1. CaZr₂Mo₇O₂₀ (space group #12), neutral calcium monovacancy (VCa), Ca-rich growth conditions: ML-DFT (r2SCAN) energy of formation 6.14 eV
2. pentamagnesium digallide (Mg₅Ga₂) (space group #72), neutral magnesium monovacancy (VMg), Mg-rich growth conditions: ML-DFT (r2SCAN) energy of formation 0.72 eV
3. CaFe₂AsP (space group #107), neutral arsenic monovacancy (VAs), As-rich growth conditions: ML-DFT (r2SCAN) energy of formation 2.99 eV
4. Zr₄AsN₂ (space group #63), neutral nitrogen monovacancy (VN), N-rich growth conditions: ML-DFT (r2SCAN) energy of formation 3.70 eV